# Machine-learning estimates for materials that may not exist

rhombohedral HfAs (hafnium arsenide) in R3̄m / ML-r²SCAN / permittivity at 633 nm (ε2): 17
orthorhombic intermetallic Mn₄CrFe in Pnma / ML-r²SCAN / permittivity at 633 nm (ε2): 22
rhombohedral intermetallic Ta₈Al in R3̄ / ML-r²SCAN / permittivity at 633 nm (ε2): 21
orthorhombic intermetallic La₂Pt₄Zn₅ in Fmmm / ML-r²SCAN / permittivity at 633 nm (ε2): 15
tetragonal intermetallic InTi₂Pt₉ in P4/mmm / ML-r²SCAN / permittivity at 633 nm (ε2): 43
TiIn2Ga5Si2 in P4/mmm / ML-r²SCAN / permittivity at 633 nm (ε2): 35
tetragonal intermetallic Sc₃Ir₂V in P4/mmm / ML-r²SCAN / permittivity at 633 nm (ε2): 18
cubic Mg₅Ga₅Si₂Ag₄ in P4̄3m / ML-r²SCAN / permittivity at 633 nm (ε2): 20